These calculated values have been blurred a little, so none is exact.

Approximate r²SCAN+rVV10 with HSE06 band edges predicts the valence band discontinuity ΔEv (positive if higher in BaTiO3) for a film of rhombohedral BaTiO3(11-20) on LaTaO4(100) to be about 0.1 eV.
Our approximate r²SCAN+rVV10 with HSE06 band edges estimate of the valence band discontinuity ΔEv (positive if higher in GeO2) for P42/mnm GeO2(110) on P-4m2 AlGaAs2(100) [zincblende (110)] is about -2.55 eV.
The approximate r²SCAN+rVV10 with HSE06 band edges prediction for the valence band discontinuity ΔEv (positive if higher in PbSe) of a film of PbSe(111) on TeO2(110) is about 2.16 eV.
For the valence band discontinuity ΔEv (positive if higher in Sr3SiO5) of a film of Sr3SiO5(101) on Y2SiO5(10-1), approximate r²SCAN+rVV10 with HSE06 band edges yields 0.55 eV.
Q: What is the approximate r²SCAN+rVV10 with HSE06 band edges valence band discontinuity ΔEv (positive if higher in BaS) for Fm-3m BaS(100) on P63/mmc MoTe2(0001)? A: about 0.6 eV.
In approximate r²SCAN+rVV10 with HSE06 band edges, the valence band discontinuity ΔEv (positive if higher in CaZn2P2) associated with a film of CaZn2P2(0001) on hexagonal MoTe2(0001) is 0.90 eV.
When a film of AlGa3N4(010) [wurtzite (11-20)] on ZnSe(110) is treated with approximate r²SCAN+rVV10 with HSE06 band edges, the valence band discontinuity ΔEv (positive if higher in AlGa3N4) is -0.2 eV.
In approximate r²SCAN+rVV10 with HSE06 band edges, the valence band discontinuity ΔEv (positive if higher in CuInSe2) associated with a film of CuInSe2(101) on Ba2ZrO4(110) is 1.75 eV.
This section concerns a film of LaSF(001) on GaSb(100), whose valence band discontinuity ΔEv (positive if higher in LaSF) in approximate r²SCAN+rVV10 with HSE06 band edges is -2.9 eV.
